Machine-learning estimates, not calculations

Formula	Space group	System	Theory	Result
theta-Al2O3	-	N substituting for O paired with Se replacing an O atom	ML-HSE06	complex binding energy, N_O(+1) + Se_O(+1) → N_O–Se_O(+2) 1.53 eV
MgO	Fm-3m	S on O's site next to Sr on Mg's site	estimated HSE06	binding energy for all-neutral constituents 0.03 eV